Surrogate-model predictions for known or invented materials (not simulated directly):

- TiAl(101) deposited on W-terminated WC(0001) (tungsten carbide type): ML-r2SCAN+rVV10 (remark: this method failed a lab check) work of separation 4.58 J m⁻²
- Ru(0001) deposited on LaScO3(100) (orthorhombic perovskite type): ML-r2SCAN+rVV10 (remark: this method failed a lab check) work of separation 1.68 J m⁻²
- Rh(111) deposited on Al-terminated Ti3AlC2(0001) (312 MAX type): ML-r2SCAN+rVV10 (remark: this method failed a lab check) work of separation 4.93 J m⁻²
- Pb(001) deposited on La2SiO5(−101) (X1 oxyorthosilicate type): ML-r2SCAN+rVV10 (remark: this method failed a lab check) work of separation 0.45 J m⁻²
- Li(110) deposited on Ta2Si(112) (CuAl2 type): ML-r2SCAN+rVV10 (remark: this method failed a lab check) work of separation 2.18 J m⁻²
- Hf(0001) deposited on WB(110) (α-MoB type): ML-r2SCAN+rVV10 (remark: this method failed a lab check) work of separation 4.56 J m⁻²
- CoAl(110) deposited on Pd2Si(0001) (Fe2P type): ML-r2SCAN+rVV10 (remark: this method failed a lab check) work of separation 3.11 J m⁻²
- Rh(001) deposited on N-terminated TaN(10−12) (tungsten carbide structure): ML-r2SCAN+rVV10 (remark: this method failed a lab check) work of separation 3.14 J m⁻²
- Zn(0001) deposited on La2SiO5(−101) (X1 oxyorthosilicate type): ML-r2SCAN+rVV10 (remark: this method failed a lab check) work of separation 0.70 J m⁻²
- Mo(110) on SnO(001) (litharge structure): ML-r2SCAN+rVV10 (remark: this method failed a lab check) work of separation 1.73 J m⁻²
- Nb(110) deposited on Si-terminated RuSi(111) (caesium chloride type): ML-r2SCAN+rVV10 (remark: this method failed a lab check) work of separation 4.18 J m⁻²
- CuAu(101) on B-ended HfB2(0001) (aluminium diboride structure): ML-r2SCAN+rVV10 (remark: this method failed a lab check) work of separation 3.29 J m⁻²
- Pb(001) deposited on SrF2(111) (fluorite type): ML-r2SCAN+rVV10 (remark: this method failed a lab check) work of separation 0.26 J m⁻²
- Ni(001) deposited on NaTaO3(120) (orthorhombic perovskite type): ML-r2SCAN+rVV10 (remark: this method failed a lab check) work of separation 1.28 J m⁻²
- Al3Sc(111) on Pt2Si(101) (ThH2 structure): ML-r2SCAN+rVV10 (remark: this method failed a lab check) work of separation 2.98 J m⁻²
- Sb(0001) deposited on B-terminated ReB2(0001) (rhenium diboride type): ML-r2SCAN+rVV10 (remark: this method failed a lab check) work of separation 0.50 J m⁻²
- In(101) deposited on YF3(111) (β-YF3 type): ML-r2SCAN+rVV10 (remark: this method failed a lab check) work of separation 0.36 J m⁻²
- Mo(110) deposited on Ni2Si(100) (Co2Si type): ML-r2SCAN+rVV10 (remark: this method failed a lab check) work of separation 4.44 J m⁻²
- V(110) deposited on ZnF2(100) (rutile type): ML-r2SCAN+rVV10 (remark: this method failed a lab check) work of separation 2.48 J m⁻²
- Ga(010) deposited on Ta2Si(101) (CuAl2 type): ML-r2SCAN+rVV10 (remark: this method failed a lab check) work of separation 3.07 J m⁻²
- Al3Sc(111) deposited on WC-terminated W2C(110) (ζ-Fe2N type): ML-r2SCAN+rVV10 (remark: this method failed a lab check) work of separation 3.63 J m⁻²
- CuZn(110) deposited on BaSO4(001) (baryte type): ML-r2SCAN+rVV10 (remark: this method failed a lab check) work of separation 0.41 J m⁻²
- Cu(001) on Ta2C(01−12) (anti-CdI2 structure): ML-r2SCAN+rVV10 (remark: this method failed a lab check) work of separation 3.53 J m⁻²
- Pt(001) on ZnTiO3(10−14) (ilmenite structure): ML-r2SCAN+rVV10 (remark: this method failed a lab check) work of separation 1.27 J m⁻²
- Rh(001) deposited on Ta-terminated TaN(10−11) (tungsten carbide structure): ML-r2SCAN+rVV10 (remark: this method failed a lab check) work of separation 5.63 J m⁻²
- Pb(001) deposited on TiSi(210) (FeB type): ML-r2SCAN+rVV10 (remark: this method failed a lab check) work of separation 1.16 J m⁻²
- Au(001) deposited on WB(110) (α-MoB type): ML-r2SCAN+rVV10 (remark: this method failed a lab check) work of separation 2.60 J m⁻²
- Cu3Au(111) deposited on LiTaO3(11−20) (lithium niobate type): ML-r2SCAN+rVV10 (remark: this method failed a lab check) work of separation 0.97 J m⁻²
- Os(0001) deposited on WC-terminated W2C(110) (ζ-Fe2N type): ML-r2SCAN+rVV10 (remark: this method failed a lab check) work of separation 5.03 J m⁻²
- Rh(001) on Mo-ended Mo3Si(110) (A15 structure): ML-r2SCAN+rVV10 (remark: this method failed a lab check) work of separation 5.50 J m⁻²
- V(110) deposited on KTaO3(110) (cubic perovskite type): ML-r2SCAN+rVV10 (remark: this method failed a lab check) work of separation 2.41 J m⁻²
- Pt3Sn(111) on NbB(111) (CrB structure): ML-r2SCAN+rVV10 (remark: this method failed a lab check) work of separation 3.84 J m⁻²